# Learned estimates of DFT results for known or invented materials

With ML-r²SCAN, we obtain for Ca4Pt3Ag [Pmm2] a free-carrier plasma energy without interband screening of 3.6 eV.
With ML-r²SCAN, we obtain for LaPt2Cu3 [No. 65] a free-carrier plasma energy without interband screening of 4.4 eV.